Estimates from a network trained on simulations for real and hypothetical materials

Within ML-DFT (r2SCAN), InTiNi2O6(10-18) (#164) is found to have a surface energy γ of 1.13 J/m2.
Within ML-r2SCAN+rVV10, GaAlTe2(11-20) (#160) is found to have a surface energy γ of 0.66 J/m2.
ZrRhSn2(010) (#63) was studied in ML-DFT (r2SCAN), where its surface energy γ equals 0.72 J/m2.
Within ML-DFT (r2SCAN), Ce2CoSe4(10-1) (#4) is found to have a surface energy γ of 0.51 J/m2.
ZnGaAl2CN5(10-4) (#4) was studied in ML-DFT (r2SCAN), where its surface energy γ equals 1.54 J/m2.
The (100) surface of Mg3AuN (Pm-3m) was studied in ML-DFT (r2SCAN), where its surface energy γ equals 1.02 J/m2.
MnFeGe2(010) (#8) was studied in ML-DFT (r2SCAN), where its surface energy γ equals 1.14 J/m2.
Within ML-r2SCAN+U+rVV10, copper metagermanate(010) (#59) is found to have a surface energy γ of 0.27 J/m2.